Estimated by a model fitted to DFT

indium(101) on boron phosphide (111)A | ML-r²SCAN+rVV10 (remark: this method failed a lab check: work of separation) | work per unit area to separate the interface into two free surfaces 1.53 J m⁻²
silver(110) on copper aluminum diselenide (101) | ML-r²SCAN+rVV10 (remark: this method failed a lab check: work of separation) | work per unit area to separate the interface into two free surfaces 0.93 J m⁻²
Fm-3m Fe3Al(100) on C2/c Ba2ZnO3(001) | ML-r²SCAN+rVV10 (remark: this method failed a lab check: work of separation) | work per unit area to separate the interface into two free surfaces 1.18 J m⁻²
scandium monotelluride (10-10) on NiMnSb(111) | ML-r²SCAN+rVV10 | work per unit area to separate the interface into two free surfaces 1.2 J m⁻²